# Learned estimates of DFT results for materials that may not exist

a-Ge–As–Se (46 at.% Ge, 17 at.% As and 37 at.% Se) by ML-r²SCAN+rVV10 (remark: a learned potential made the glass) -> mass density ρ_m 4.82 g/cm³
amorphous lanthanum hafnium bismuth oxide (Hf/(La+Hf+Bi) = 0.45, Bi/(La+Hf+Bi) = 0.06) by ML-r²SCAN+rVV10 (remark: a learned potential made the glass) -> mass density ρ_m 7.73 g/cm³
a-SiBSrZrON (29.1 at.% Si, 4.5 at.% B, 4 at.% Sr, 2.8 at.% Zr, 29.2 at.% O and 30.4 at.% N) by ML-r²SCAN+rVV10 (remark: a learned potential made the glass) -> mass density ρ_m 3.08 g/cm³
amorphous zirconium tantalum tellurium oxide (Ta/(Zr+Ta+Te) = 0.45, Te/(Zr+Ta+Te) = 0.04) by ML-r²SCAN+rVV10 (remark: a learned potential made the glass) -> mass density ρ_m 6.67 g/cm³